Estimated by a model fitted to DFT

We ran surrogate r2SCAN+rVV10 on Pm-3m TaIr3(111) on Im-3m Na(110) and found that its work of separation is 1.71 J m-2.

When a Zr5Ge3(10-10)/TiW(110) [bcc (110)] stack is calculated with surrogate r2SCAN+rVV10, the work of separation is 4.37 J m-2.

When a Co2MnSi(111)/tetragonal lead titanate (100) stack is calculated with surrogate r2SCAN+rVV10 (remark: this method failed a lab check: work of separation), the work of separation is 2.09 J m-2.

When a tin(110)/RbLuS2(10-14) stack is calculated with surrogate r2SCAN+rVV10 (remark: this method failed a lab check: work of separation), the work of separation is 0.46 J m-2.